Estimated by a model fitted to DFT

surrogate r²SCAN+rVV10 predicts that TaB2(10-11) (P6/mmm) grown on ZnRh2O4(110) (Fd-3m) (remark: this method failed a lab check: work of separation) has a work of separation of 3.09 J m⁻².
surrogate r²SCAN+rVV10 gives Pm-3m NdHg(100) on Fm-3m TiC(100) a work of separation of 2.16 J m⁻².
surrogate r²SCAN+rVV10 gives KO(110) (Cmce) grown on Sb2Se3(100) (Pnma) a work of separation of 0.47 J m⁻².
surrogate r²SCAN+rVV10 predicts that Co2MnSn(100) (Fm-3m) grown on ZrGe2(010) (Cmcm) has a work of separation of 3.77 J m⁻².
surrogate r²SCAN+rVV10 predicts that BaS(100) (Fm-3m) grown on YOF(0001) (R-3m) has a work of separation of 0.35 J m⁻².
surrogate r²SCAN+rVV10 predicts that TiSi2(001) (Cmcm) grown on Ag2F(10-10) (P-3m1) has a work of separation of 2.21 J m⁻².
surrogate r²SCAN+rVV10 gives Sc(0001) on CoSi2(111) (fluorite structure) (remark: this method has passed no lab check, and failed one on pairs that react) a work of separation of 3.93 J m⁻².
surrogate r²SCAN+rVV10 predicts that HfGe2(010) (Cmcm) grown on Sr3V2O8(01-12) (R-3m) (remark: this method failed a lab check: work of separation) has a work of separation of 1.11 J m⁻².
surrogate r²SCAN+rVV10 predicts that P4/mbm YB4(110) on P4/nmm PrOCl(001) (remark: this method failed a lab check: work of separation) has a work of separation of 0.74 J m⁻².
surrogate r²SCAN+rVV10 gives Li(110) on a Sr-terminated SrZrO3(010) substrate (remark: this method failed a lab check: a work of adhesion's change between two substrates) a work of separation of 0.92 J m⁻².
surrogate r²SCAN+rVV10 gives Pt(111) (Fm-3m) grown on Ni3Se2(10-11) (R32) a work of separation of 2.28 J m⁻².
surrogate r²SCAN+rVV10 predicts that YPd3(100) (Pm-3m) grown on Zn(0001) (P63/mmc) has a work of separation of 3.02 J m⁻².
surrogate r²SCAN+rVV10 gives Al(110) (Fm-3m) grown on Rh(111) (Fm-3m) a work of separation of 4.58 J m⁻².
surrogate r²SCAN+rVV10 predicts that P63/mmc AlTi4N3(0001) on P21/c Ba2Bi2O5(100) (remark: this method failed a lab check: work of separation) has a work of separation of 2.52 J m⁻².
surrogate r²SCAN+rVV10 predicts that Pm-3m NbO(100) on Fm-3m ErAs(100) has a work of separation of 2.74 J m⁻².
surrogate r²SCAN+rVV10 gives MoP(10-11) (P-6m2) grown on YAg(100) (Pm-3m) a work of separation of 3.32 J m⁻².
surrogate r²SCAN+rVV10 gives PdAs2(110) (Pa-3) grown on KBiS2(10-14) (R-3m) (remark: this method failed a lab check: work of separation) a work of separation of 0.64 J m⁻².
surrogate r²SCAN+rVV10 gives MgSiAs2(001) (I-42d) grown on KGa3(112) (I-4m2) a work of separation of 1.39 J m⁻².
surrogate r²SCAN+rVV10 gives Ta2N(0001) (P-31m) grown on LaNi2(111) (Fd-3m) a work of separation of 3.3 J m⁻².
surrogate r²SCAN+rVV10 gives R-3 Mo3Te4(01-12) on F-43m TiCoSb(110) (remark: this method failed a lab check: work of separation) a work of separation of 1.29 J m⁻².
surrogate r²SCAN+rVV10 gives Cu15Si4(100) (I-43d) grown on SrCaGe(100) (Pnma) (remark: this method failed a lab check: work of separation) a work of separation of 1.69 J m⁻².
surrogate r²SCAN+rVV10 gives PbCl2(101) (Pnma) grown on RbLuSe2(10-14) (R-3m) a work of separation of 0.58 J m⁻².
surrogate r²SCAN+rVV10 predicts that Pd(001) on MoB(112) (α-MoB structure) (remark: this method has passed no lab check, and failed one on pairs that react) has a work of separation of 4.12 J m⁻².
surrogate r²SCAN+rVV10 predicts that NbN(10-10) (P-6m2) grown on ThNiSn(100) (F-43m) (remark: this method failed a lab check: work of separation) has a work of separation of 2.32 J m⁻².